Compound  Theory  γ_int [J/m²]
Ge(111)–NiAs2 interface  ML-r2SCAN  0.81
InAlAs2(001)–TiCu interface  ML-r2SCAN  -0.12
c-BN(110)–YCu2 interface  ML-r2SCAN  2.95
InP(001)–TiB2 interface  ML-r2SCAN  1.88